Estimated by a model fitted to DFT

Ti(0001)/matlockite-type LaOBr(001) / ML-r2SCAN+rVV10 (remark: this method failed a lab check: a work of adhesion's change between two substrates) / interfacial work of separation: 0.76 J/m^2
Co(0001) on C-ended W2C(110) (ζ-Fe2N structure) / ML-r2SCAN+rVV10 (remark: this method has passed no lab check, and failed one on pairs that react) / interfacial work of separation: 3.54 J/m^2
CoGa3(100) (P4_2/mnm) on top of PtSn(10-11) (P6_3/mmc) / ML-r2SCAN+rVV10 / interfacial work of separation: 2.67 J/m^2
Fm-3m LiF(100) on I-42m Cu2CdSiTe4(001) / ML-r2SCAN+rVV10 / interfacial work of separation: 0.26 J/m^2
Pt2Si(100) (I4/mmm) on top of CaCd2Sb2(0001) (P-3m1) / ML-r2SCAN+rVV10 (remark: this method failed a lab check: work of separation) / interfacial work of separation: 1.51 J/m^2
Ta2AlC(0001) (P6_3/mmc) on top of Sr2NI(0001) (R-3m) / ML-r2SCAN+rVV10 (remark: this method failed a lab check: work of separation) / interfacial work of separation: 0.45 J/m^2
PbF2(110) (Fm-3m) on top of AlO2H(100) (Pnma) / ML-r2SCAN+rVV10 / interfacial work of separation: 0.48 J/m^2
P63/mmc ZrNi3(0001) on Pm-3m FeRh(100) / ML-r2SCAN+rVV10 / interfacial work of separation: 4.13 J/m^2
GaAs(110) (F-43m) on top of CaNb2O4(100) (Pbcm) / ML-r2SCAN+rVV10 / interfacial work of separation: 0.96 J/m^2
Fe(110) (Im-3m) on top of ScVO4(100) (I4_1/amd) / ML-r2SCAN+rVV10 (remark: this method failed a lab check: work of separation) / interfacial work of separation: 1.43 J/m^2
VNi3(001) (I4/mmm) on top of Mo5Si3(100) (I4/mcm) / ML-r2SCAN+rVV10 / interfacial work of separation: 5.08 J/m^2
Pmmn Cu3Sn(100) on R3m MoS2(0001) / ML-r2SCAN+rVV10 (remark: this method failed a lab check: work of separation) / interfacial work of separation: 0.45 J/m^2
ThIr5(0001) (P6/mmm) on top of PtGe2(101) (Pnnm) / ML-r2SCAN+rVV10 / interfacial work of separation: 3.68 J/m^2
I41/amd WB(001) on P-43m Cu3NbSe4(110) / ML-r2SCAN+rVV10 (remark: this method failed a lab check: work of separation) / interfacial work of separation: 1.11 J/m^2
AuSn(10-10) (P6_3/mmc) on top of Pd3Te2(021) (Cmcm) / ML-r2SCAN+rVV10 / interfacial work of separation: 1.74 J/m^2
Fm-3m Au(111) on I-42d CuGaSe2(101) / ML-r2SCAN+rVV10 (remark: this method failed a lab check: work of separation) / interfacial work of separation: 1.04 J/m^2
NdHg(100) (Pm-3m) on top of MnPt(001) (P4/mmm) / ML-r2SCAN+rVV10 / interfacial work of separation: 2.9 J/m^2
NiB(110) (Cmcm) on top of CrB4(001) (Pnnm) / ML-r2SCAN+rVV10 / interfacial work of separation: 3.72 J/m^2
SrMg(100) (Pm-3m) on top of YB2(11-20) (P6/mmm) / ML-r2SCAN+rVV10 / interfacial work of separation: 2.1 J/m^2
I41md TaAs(101) on Pnma YF3(010) / ML-r2SCAN+rVV10 (remark: this method failed a lab check: work of separation) / interfacial work of separation: 0.66 J/m^2
Mo3Si(100) (Pm-3n) on top of Fe(111) (Im-3m) / ML-r2SCAN+rVV10 / interfacial work of separation: 4.58 J/m^2
P63/mmc Tb(10-11) on Pnma TiSi(210) / ML-r2SCAN+rVV10 / interfacial work of separation: 2.64 J/m^2
ZrTe(11-20) (P-6m2) on top of ZrPtGe(100) (Pnma) / ML-r2SCAN+rVV10 / interfacial work of separation: 2.16 J/m^2
Pm-3n V3Ge(100) on Pm-3m SrTl(110) / ML-r2SCAN+rVV10 / interfacial work of separation: 1.86 J/m^2
P-3m1 CaMg2N2(0001) on P-3m1 La2O2Se(0001) / ML-r2SCAN+rVV10 / interfacial work of separation: 0.71 J/m^2
HfTe2(0001) (P-3m1) on top of WB2(0001) (P6_3/mmc) / ML-r2SCAN+rVV10 / interfacial work of separation: 1.45 J/m^2
NbB2(0001) (P6/mmm) on top of TmTl(110) (Pm-3m) / ML-r2SCAN+rVV10 / interfacial work of separation: 3.36 J/m^2
TiSi2(010) (Fddd) on top of Sb(01-15) (R-3m) / ML-r2SCAN+rVV10 / interfacial work of separation: 1.49 J/m^2
TeO3(01-12) (R-3c) on top of CuInO2(11-20) (R-3m) / ML-r2SCAN+rVV10 / interfacial work of separation: 1.64 J/m^2
Sr(111)/anti-CdI2-type Ta2C(01−12) / ML-r2SCAN+rVV10 (remark: this method has passed no lab check, and failed one on pairs that react) / interfacial work of separation: 2.01 J/m^2
HoHg(100) (Pm-3m) on top of AgBr(100) (Fm-3m) / ML-r2SCAN+rVV10 (remark: this method failed a lab check: work of separation) / interfacial work of separation: 2.18 J/m^2
Nb3B2(111) (P4/mbm) on top of GeO2(101) (P4_2/mnm) / ML-r2SCAN+rVV10 (remark: this method failed a lab check: work of separation) / interfacial work of separation: 4.21 J/m^2